Estimates, from a fitted model

For each compound: ML-estimated energy gap [eV]; ML-estimated compression modulus [gigapascals]; ML-estimated point of fusion [K]; ML-estimated ΔH_f [eV/atom]; ML-estimated static dielectric constant
Li$_{6}$YBi$_{3}$O$_{9}$ 3.2 58 1193 -2.00 26.2
Ag$_{3}$As$_{0.6}$Bi$_{0.4}$S$_{3}$ 1.7 32.8 790 -0.18 25.6
ScV0.5Nb0.5O4 3.7 172 1940 -3.20 18.8
CsTb2Ag3S5 2.3 52 1363 -1.37 14.0
orthorhombic Eu$_{4}$GaSbS$_{9}$ (Aea2) 1.6 54 1430 -1.64 15.4
CsLaMgTe3 2.4 16.9 1351 -1.46 10.6
NiC$_{2}$(ON)$_{2}$ 3.4 37.9 868 -0.49 5.2
Al$_{0.95}$In$_{2}$Ga$_{0.05}$P$_{3}$ 2.1 75 1390 -0.48 11.4
Ne$_{0.7}$Er$_{0.3}$ 4.7 15.5 344 -1.04 6.7
monoclinic KAuO$_{3}$ (C2/m) 2.3 35.9 825 -0.66 6.9
LiSn$_{4}$P$_{3}$ 1.1 47.8 890 -0.27 16.2
TlBiO3 1.9 92 1153 -0.97 39.2
Sr$_{6}$Fe$_{4}$Co$_{2}$SiO$_{16}$ 2.0 135 1693 -2.51 16.9
tetragonal Ca$_{3}$Fe$_{2}$O$_{5}$Br$_{2}$ (I4/mmm) 2.1 73 1520 -2.46 13.7
O$_{4}$S$_{3}$ 3.4 9.6 277 -1.02 4.39
Na$_{14}$Sc$_{4}$O$_{13}$ 4.2 68 1454 -2.36 9.5
Se$_{7}$As$_{4}$ 1.9 17.0 643 -0.15 11.9
Rb$_{3}$NaTi$_{2}$O$_{6}$ 4.1 56 1206 -2.65 10.8
RbGa5S6 2.8 28.6 1223 -1.08 9.2
Sr$_{2}$HgS$_{5}$ 2.4 41.3 1149 -1.31 12.3
Ba$_{2}$Cr$_{4}$Ru$_{3}$O$_{19}$ 0.77 52 1278 -1.87 13.1
Re$_{3}$WS$_{7}$OF$_{11}$ 1.7 17.8 605 -1.55 6.1
Y$_{3}$AlO$_{6}$ 6.3 157 2412 -3.84 12.4
K$_{6}$Ta$_{1.75}$Ba$_{2.25}$S$_{25}$ 2.2 18.3 844 -1.00 8.5